Rough figures, taken from calculations and perturbed at random.

With exchange and correlation described by approximate r²SCAN+rVV10 with HSE06 band edges, the band offset VBM(AgAlSe2) − VBM(AgLaOS) for I-42d AgAlSe2(101) on P4/nmm AgLaOS(102) is -0.33 eV.
Evaluating the upper bound to the energy barrier for migration in three dimensions for Fe migration by the interstitial mechanism in SiO2 (P3221, α-quartz, charge +1, unpaired electrons: 3) with approximate r2SCAN gives 0.59 eV.
We consider Br_i at the Ge/Si(110) heterointerface (1.59 × 10¹⁴ atoms per square centimeter) (remark: another sort of site lies lower), for which the approximate HSE06 impurity energy at the interface relative to the Ge interior is about 0.03 eV.
System: the crystalline Zr3HfN4/Al2O3 interface (remark: a learned potential made the glass); functional: approximate r2SCAN; unrelaxed work of separation: about 1.25 J/m².
With the approximate r²SCAN (Ansatz, on a learned potential's structure, mesh ang: 32) functional, the segregation energy normalized by the number of defects for the Cu Σ5(210) grain boundary with S at interstitial site 1 works out to about -1.06 eV.
Our approximate r²SCAN+rVV10 with HSE06 band edges estimate of the hole Schottky barrier for C2/m NbSb2(10-1) on I-42d CuPN2(110) (remark: this method failed a lab check: a barrier's change between two metals on one substrate) is about 0.85 eV.
Q: What is the approximate r²SCAN with HSE06 band edges hole Schottky barrier for RhIn on a F-terminated diamond(001) substrate (remark: this method failed its lab check)? A: about 4.44 eV.
For the (Mg_Si + Vac_O) complex in alpha-quartz SiO2 (#154) (remark: the host may rearrange around Mg_Si–v_O(+2); a lower state of Mg_Si–v_O(+2) may be missing; Mg_Si–v_O(+2) may not be converged; the host may rearrange around Mg_Si(+1); a lower state of Mg_Si(+1) may be missing), the approximate HSE06 pair binding energy (Fermi level at the valence band maximum, positive means attraction) is 1.32 eV.
For the InSe/WTeS vdW heterojunction, approximate r²SCAN+rVV10 with HSE06 band edges gives the band offset CBM(InSe) − CBM(WTeS) as about 0.27 eV.
In this work, the band offset CBM(CdS0.75Te0.25) − CBM(In0.0625Al0.5625Ga0.375Sb) for In0.0625Al0.5625Ga0.375Sb/CdS0.75Te0.25 on Zn0.9375Mg0.0625Te(110) (remark: this method failed a lab check: barrier for electrons) at the approximate HSE06 with spin–orbit coupling level is about -1.00 eV.
For interstitial O next to interstitial O in HfZrO4 (Pc, an ordered alloy), the metastable E_CBM - E(3-/2-) expected from approximate HSE06 is about 3.11 eV.
For Zr on Sc's site next to Zr on Sc's site in cubic Sc2O3 (Ia-3), the approximate r2SCAN metastable E(0/+) - E_VBM is 3.75 eV.
Our approximate r2SCAN estimate of the three-dimensional migration energy for Au_i diffusion in bixbyite In2O3 (q=+1) is about 0.51 eV.
If you need the energy difference ΔE (Al site in the bulk-like region of AlAs minus main interfacial site) for Sc in place of Al or Ga at the interface of AlAs on GaAs(001) (1.56×10¹⁴ per cm²), approximate HSE06 gives about 0.02 eV.
System: the (As_Si + O_i) complex in zinc-blende SiGe (#216, ordered mixed crystal) (remark: As_Si–O_i(+1) can rearrange into a lower defect); functional: approximate HSE06; pair binding energy ((As_Si-O_i)^+ formed from As_Si^+ + O_i^0, positive means attraction): -0.18 eV.
